compound & space group & system & method & remark & result \\
\hline
CsSmCdSe$_{3}$ & Immm, orthorhombic & - & ML-HSEsol & - & static ε$_{r}$ 11.7 \\
Bi$_{2}$SeTe$_{2}$ & Immm, orthorhombic & Zr incorporated on the Bi sublattice (ZrBi) & ML-r²SCAN with HSE06 band edges & further charges may be stable & acceptor ionization energy (0/-) 0.72 eV \\
Ag3NbTe4 & P-43m & - & ML-r²SCAN+rVV10 & - & bulk modulus 22.7 GPa \\
Na8ZrSc3Al3Te3S12 & P2/m & - & ML-r2SCAN meta-GGA & - & static ε$_{r}$ 15.4 \\
NaPrTe$_{2}$ & Fd$\bar{3}$m, cubic & Ca incorporated on the Na sublattice (CaNa) & ML-r²SCAN+rVV10 with HSE06 band edges & further charges may be stable; 4f levels left out & (+/0) defect level above the top of the valence band 1.57 eV \\
cubic SiGe(110) covered by trigonal CaMg$_{2}$Bi$_{2}$(0001) & - & - & ML-r²SCAN+rVV10 & this method failed a lab check & work of separation W$_{sep}$ 1.04 J/m^2 \\
Ni$_{3}$Be electrode on a-SiO$_{2}$ & - & - & ML-r2SCAN meta-GGA & a learned potential made the glass; this method failed a lab check & effective work function 4.40 eV \\
CdZn$_{7}$Se$_{8}$ & F$\bar{4}$3m, cubic & Pr incorporated on the Cd sublattice (PrCd) & ML-HSE06 hybrid DFT & further charges may be stable; 4f levels left out & (+/0) defect level above the top of the valence band 2.20 eV \\